Surrogate-model predictions

Compound	Theory	Remark	Ideal work of separation [J/m2]
Pm-3n V3Sb(111) on P63/mmc Ho(0001)	ML-predicted r²SCAN+rVV10	-	3.28
In(101) (I4/mmm)/Ti2O(01-11) (P-3m1) interface	ML-predicted r²SCAN+rVV10	-	2
TiSi2(010) (Cmcm)/Sr2ZnN2(110) (I4/mmm) interface	ML-predicted r²SCAN+rVV10	this method failed a lab check: work of separation	2.49
Ba2HfS4(001) (I4/mmm)/RbTmO2(0001) (R-3m) interface	ML-predicted r²SCAN+rVV10	-	0.28
TiSb2(101) (I4/mcm)/RuB2(001) (Pmmn) interface	ML-predicted r²SCAN+rVV10	-	2.73
P4/mmm NbRu(111) on P-62m SrAs(10-10)	ML-predicted r²SCAN+rVV10	this method failed a lab check: work of separation	2.37
W5Si3(110) (I4/mcm)/SmRh(111) (Pm-3m) interface	ML-predicted r²SCAN+rVV10	-	3.86
SrZn2P2(0001) (P-3m1)/ZnSiO3(100) (C2/c) interface	ML-predicted r²SCAN+rVV10	-	1.25
CoPt(100) (P4/mmm)/MoC(10-11) (P-6m2) interface	ML-predicted r²SCAN+rVV10	-	4.06
Ga(010)/TaC(110) (rock salt type)	ML-predicted r²SCAN+rVV10	this method has passed no lab check, and failed one on pairs that react	3.02
VN(100) (Fm-3m)/Sr2In2O5(100) (Ima2) interface	ML-predicted r²SCAN+rVV10	this method failed a lab check: work of separation	2.01
Mo5Ge3(100) (I4/mcm)/TiAl(101) (P4/mmm) interface	ML-predicted r²SCAN+rVV10	-	2.8